compound	space group	system	method	remark	result
MgV2I3Br6	P213	-	ML-r2SCAN+U+rVV10	-	average electron effective mass 9.8 m0
Zn2SiO4	I-42d	Si vacancy	ML-r2SCAN with HSE06 band edges	further charges may be stable	E(+/0) - E_VBM 2.19 eV